Machine-learning estimates, not calculations

Within ML-predicted r2SCAN+rVV10, tetragonal tantalum dioxide (101) grown on orthorhombic strontium carbonate (001) (remark: this method failed a lab check: work of separation) is found to have a work of separation of 1.36 J/m^2.
Within ML-predicted r2SCAN+rVV10, cubic TiRe(100) grown on orthorhombic potassium triselenide (110) (remark: this method failed a lab check: work of separation) is found to have a work of separation of 2.79 J/m^2.
cubic NbRh3(110) grown on trigonal zirconium diselenide (0001) was studied in ML-predicted r2SCAN+rVV10 (remark: this method failed a lab check: work of separation), where its work of separation equals 1.76 J/m^2.
Within ML-predicted r2SCAN+rVV10, P6/mmm TiB2(0001) on F-43m AlSb(100) (remark: this method failed a lab check: work of separation) is found to have a work of separation of 3.16 J/m^2.
Within ML-predicted r2SCAN+rVV10, P6/mmm YCu5(0001) on I-42d MgSiAs2(001) (remark: this method failed a lab check: work of separation) is found to have a work of separation of 2.06 J/m^2.
Within ML-predicted r2SCAN+rVV10, cubic lithium bromide (100) grown on orthorhombic lanthanum rhodate (100) is found to have a work of separation of 0.81 J/m^2.
Within ML-predicted r2SCAN+rVV10, tantalum nitride (11-20) [P-6m2] grown on orthorhombic SrCaGe(100) (remark: this method failed a lab check: work of separation) is found to have a work of separation of 1.8 J/m^2.
Within ML-predicted r2SCAN+rVV10, cubic triiron silicide (100) grown on tetragonal AlInAs2(100) [zincblende (110)] (remark: this method failed a lab check: work of separation) is found to have a work of separation of 2.4 J/m^2.